Values estimated by a neural network for possibly hypothetical materials (not simulated directly):

Ir$_2$Si (001) (Pnma) contact to Ba$_3$As$_2$O$_8$ (0001) (R$\bar{3}$m); ML-r2SCAN+rVV10 with HSE06 band edges (remark: this method failed a lab check); hole Schottky barrier: 4.22 eV
ZrIr$_3$ (100) (Pm$\bar{3}$m) contact to CdO (100) (Fm$\bar{3}$m); ML-r2SCAN+rVV10 with HSE06 band edges (remark: this method failed a lab check); hole Schottky barrier: 2.11 eV
FeCo (110) (Pm$\bar{3}$m) contact to Ca$_2$SnO$_4$ (111) (Pbam); ML-r2SCAN+rVV10 with HSE06 band edges (remark: this method failed a lab check); hole Schottky barrier: 3.37 eV
YP (100) (Fm$\bar{3}$m) contact to SrZnO$_2$ (101) (Pnma); ML-r2SCAN+rVV10 with HSE06 band edges (remark: this method failed a lab check); hole Schottky barrier: 3.01 eV
Fm-3m Co(111) on I222 Ag2BaSnSe4(010); ML-r2SCAN+rVV10 with HSE06 band edges (remark: this method failed a lab check); hole Schottky barrier: 0.07 eV
SrMg (110) (Pm$\bar{3}$m) contact to WSe$_2$ (0001) (P6$_3$/mmc); ML-r2SCAN+rVV10 with HSE06 band edges (remark: this method failed a lab check); hole Schottky barrier: 1.01 eV
ScAs (100) (Fm$\bar{3}$m) contact to ZnGeP$_2$ (100) (I$\bar{4}$2d); ML-r2SCAN+rVV10 with HSE06 band edges (remark: this method failed a lab check); hole Schottky barrier: 0.66 eV
HoHg (100) (Pm$\bar{3}$m) contact to InSbS$_3$ (001) (Pnma); ML-r2SCAN+rVV10 with HSE06 band edges (remark: this method failed a lab check; 4f levels left out); hole Schottky barrier: 1.83 eV
NbPd$_3$ (001) (I4/mmm) contact to Y$_2$SiO$_5$ (20$\bar{1}$) (C2/c), lattice match 3; ML-r2SCAN+rVV10 with HSE06 band edges (remark: this method failed a lab check); hole Schottky barrier: 4.49 eV
Cmcm ZrSi(001) on F-43m GaN(110); ML-r2SCAN+rVV10 with HSE06 band edges (remark: this method failed a lab check); hole Schottky barrier: 2.26 eV
I4/mcm Cr5B3(101) on Ia-3 Y2O3(110); ML-r2SCAN+rVV10 with HSE06 band edges (remark: this method failed a lab check); hole Schottky barrier: 4.08 eV
La (0001) (P6$_3$/mmc) contact to SrV$_2$O$_6$ (001) (Pnma); ML-r2SCAN+rVV10 with HSE06 band edges (remark: this method failed a lab check); hole Schottky barrier: 3.75 eV